Estimates for ideal, clean interfaces

Q: What does ML-estimated r²SCAN+rVV10 give for NiSi (011)/Ag (111)?
A: The work of separation is 2.19 J m-2.

Task: estimate the ML-estimated r²SCAN+rVV10 result for MgS (100)/BaGeO<sub>3</sub> (001).
Answer: work of separation 0.71 J m-2

Task: estimate the ML-estimated r²SCAN+rVV10 result for CoSi<sub>2</sub> (111)/AlInN<sub>2</sub> (010) [wurtzite (10-10)] (remark: this method failed a lab check: work of separation).
Answer: work of separation 2.54 J m-2

Q: What does ML-estimated r²SCAN+rVV10 give for a film of CuZn (110) on YOF (0001) (remark: this method failed a lab check: a work of adhesion's change between two substrates)?
A: The work of separation is 0.38 J m-2.